# Values estimated by a neural network

Compound	Functional	n-type Schottky barrier height [eV]
Ir(001) coating on thortveitite-structured Sc2Si2O7(110)	ML-r2SCAN+rVV10 with HSE06 band edges	2.47
Bi(0001) on YPO4(100) (zircon structure)	ML-r2SCAN+rVV10 with HSE06 band edges	3.52
Os(0001) coating on wurtzite-structured AlN(10−10)	ML-r2SCAN+rVV10 with HSE06 band edges	3.28
Sr(111) coating on C(111) (diamond type)	ML-r2SCAN+rVV10 with HSE06 band edges	3.61
Ce(111) coating on rutile-structured MgF2(110)	ML-r2SCAN+rVV10 with HSE06 band edges	1.97
Mo(110) coating on wurtzite-structured AlN(10−10)	ML-r2SCAN+rVV10 with HSE06 band edges	2.79
Y(0001) coating on orthorhombic perovskite-structured LaGaO3(120)	ML-r2SCAN+rVV10 with HSE06 band edges	1.48
Hf(0001) coating on Pb-terminated tetragonal perovskite-structured PbTiO3(100)	ML-r2SCAN+rVV10 with HSE06 band edges	0.53
Cr(110) coating on Si-terminated X1 oxyorthosilicate-structured La2SiO5(010)	ML-r2SCAN+rVV10 with HSE06 band edges	1.84
Pd(111) coating on rock salt-structured MgO(110)	ML-r2SCAN+rVV10 with HSE06 band edges	3.62
Mo(110) on C(110) (diamond structure)	ML-r2SCAN+rVV10 with HSE06 band edges	4.14
Au(001) on LiNbO3(11−20) (lithium niobate structure)	ML-r2SCAN+rVV10 with HSE06 band edges	1.15
Pt(001) on MgTiO3(0001) (ilmenite structure)	ML-r2SCAN+rVV10 with HSE06 band edges	2.84
Au(001) coating on Mg-terminated cubic perovskite-structured KMgF3(001)	ML-r2SCAN+rVV10 with HSE06 band edges	5.30
Fe(110) coating on Sr-terminated orthorhombic perovskite-structured SrHfO3(010)	ML-r2SCAN+rVV10 with HSE06 band edges	1.94
Pt(111) coating on andalusite-structured Al2SiO5(101)	ML-r2SCAN+rVV10 with HSE06 band edges	3.68
Zn(0001) coating on rock salt-structured KBr(110)	ML-r2SCAN+rVV10 with HSE06 band edges	2.50
Co(0001) on CaWO4(112) (scheelite structure)	ML-r2SCAN+rVV10 with HSE06 band edges	1.38
Sn(100) on Li2O(111) (antifluorite structure)	ML-r2SCAN+rVV10 with HSE06 band edges	5.09
Al3Sc(111) coating on rutile-structured SnO2(110)	ML-r2SCAN+rVV10 with HSE06 band edges	-0.50
V(110) on MgF2(101) (rutile structure)	ML-r2SCAN+rVV10 with HSE06 band edges	2.78
CuPd(110) coating on rutile-structured SnO2(101)	ML-r2SCAN+rVV10 with HSE06 band edges	0.17
TiAl(101) on ZnF2(100) (rutile structure)	ML-r2SCAN+rVV10 with HSE06 band edges	1.12
CuPd(110) coating on rock salt-structured KBr(001)	ML-r2SCAN+rVV10 with HSE06 band edges	2.36
Na(110) on YVO4(100) (zircon structure)	ML-r2SCAN+rVV10 with HSE06 band edges	0.09
Sb(0001) on CaWO4(112) (scheelite structure)	ML-r2SCAN+rVV10 with HSE06 band edges	1.41
Cu3Au(111) coating on orthorhombic perovskite-structured YAlO3(010)	ML-r2SCAN+rVV10 with HSE06 band edges	4.21
Re(0001) on LiF(110) (rock salt structure)	ML-r2SCAN+rVV10 with HSE06 band edges	6.04
Tl(0001) coating on orthorhombic perovskite-structured NaTaO3(001)	ML-r2SCAN+rVV10 with HSE06 band edges	0.10
CoAl(110) coating on La-terminated X1 oxyorthosilicate-structured La2SiO5(010)	ML-r2SCAN+rVV10 with HSE06 band edges	2.35
Fe(110) coating on M′-fergusonite-structured YTaO4(−111)	ML-r2SCAN+rVV10 with HSE06 band edges	1.67
K(110) on LaOBr(001) (matlockite structure)	ML-r2SCAN+rVV10 with HSE06 band edges	0.28